Machine-learning estimates, not calculations

| Compound | Functional | Remark | Work of separation [J m-2] |
|---|---|---|---|
| Pm-3m CuAu3(111) on P63/mmc Ta2GaC(0001) | ML-r²SCAN+rVV10 | - | 3.99 |
| SnO2(101) (P4_2/mnm) with a MnPt(101) (P4/mmm) overlayer | ML-r²SCAN+rVV10 | this method failed a lab check: work of separation | 2.47 |
| Pm-3m BaNbO3(111) on Im-3m W(111) | ML-r²SCAN+rVV10 | - | 2.94 |
| KCl(100) (Fm-3m) with an YbIn(111) (Pm-3m) overlayer | ML-r²SCAN+rVV10 | this method failed a lab check: work of separation | 0.43 |